Learned estimates of DFT results for possibly hypothetical materials (not first-principles results).

Rb₈Sc₂Nb₂Tl₁₁Rh (space group #44) was studied in ML-r²SCAN, where its lowest plasma frequency equals 0.6 eV.

the rhodium germanide Rh₅Ge (space group #67) was studied in ML-r²SCAN, where its lowest plasma frequency equals 3.4 eV.

Within ML-r²SCAN, Ti3Rh2Zn3 (space group P-62m) is found to have a lowest plasma frequency of 2.8 eV.

Ti8V6Fe15Pd2Au4 (space group P2/m) was studied in ML-r²SCAN, where its lowest plasma frequency equals 2.0 eV.